Values estimated by a neural network (not calculations):

According to ML-r2SCAN, orthorhombic Hf₂Co₂Ga [Immm] has a reflectance (650 nm) of 55 %.